Properties predicted by machine learning for real and hypothetical materials (not calculations)

| formula | space group | functional | bulk modulus [GPa] |
|---|---|---|---|
| tetragonal Mg3BeIn8Te16 | P-4 | ML-DFT (r2SCAN) | 26.6 |
| Sc7Ru3 | P321 | ML-DFT (r2SCAN) | 93 |
| V2Ag9AsIr4Pd3Au | P4mm | ML-DFT (r2SCAN) | 152 |
| AgScO2 | I-42d | ML-DFT (r2SCAN) | 93 |
| tetragonal Mn3Te2P3Se4 | I-42m | ML-r²SCAN+rVV10 | 31.1 |
| triclinic Sr2Y4V2NiBi2O21 | P-1 | ML-r²SCAN+U | 99 |
| rhombohedral Sc4Ti4N7 | R3m | ML-DFT (r2SCAN) | 227 |
| hexagonal Ge3MoN3 | P-6m2 | ML-DFT (r2SCAN) | 139 |
| orthorhombic Na4MoAs4Se11 | Pmc21 | ML-DFT (r2SCAN) | 20.3 |
| La8Y4Ga3Co2Rh | Fmmm | ML-DFT (r2SCAN) | 45.8 |
| rhombohedral CaGe2P2 | R-3m | ML-r²SCAN+rVV10 | 63 |
| orthorhombic Sc3PC3 | Pmma | ML-DFT (r2SCAN) | 125 |
| cubic Ta2Nb15P3S22 | F-43m | ML-DFT (r2SCAN) | 98 |
| cubic MgCuAgGa | F-43m | ML-DFT (r2SCAN) | 93 |
| orthorhombic Ni3Pd | Imm2 | ML-DFT (r2SCAN) | 200 |
| triclinic Ba2NiSb18H18Cl6 | P-1 | ML-r²SCAN+rVV10 | 17.0 |
| tetragonal BaYHO2 | P4/mmm | ML-DFT (r2SCAN) | 98 |
| triclinic Nb4MgTc9 | P-1 | ML-DFT-PBEsol | 251 |
| orthorhombic ordered In0.8Ga0.2 | Cmmm | ML-DFT (r2SCAN) | 41.4 |
| Sc6As3Sb2Se | C2/m | ML-DFT (r2SCAN) | 83 |
| monoclinic Si4Fe | C2/m | ML-DFT (r2SCAN) | 135 |
| rhombohedral YU2Al | R-3m | ML-DFT (r2SCAN) | 66 |
| AcInN2 | Pna21 | ML-DFT (r2SCAN) | 98 |
| monoclinic InVMoO7 | Pc | ML-r²SCAN+rVV10 | 63 |
| tetragonal RbAu8Ga14 | I4mm | ML-r²SCAN+rVV10 | 76 |
| cubic NaTl3F6 | Fm-3m | ML-DFT (r2SCAN) | 43.1 |
| YbPt2RhO5 | Imm2 | ML-r²SCAN+U | 190 |
| Ba2MgO2Cl2 | I4/mmm | ML-DFT (r2SCAN) | 54 |
| Sn4Se7 | R-3 | ML-r²SCAN+rVV10 | 32.2 |
| triclinic Al7ZnGa2SnSb11 | P-1 | ML-r²SCAN+D4 | 53 |
| rhombohedral ErAg2SnGe | R-3m | ML-DFT (r2SCAN) | 82 |
| hexagonal AcCdIn | P63mc | ML-r²SCAN+rVV10 | 53 |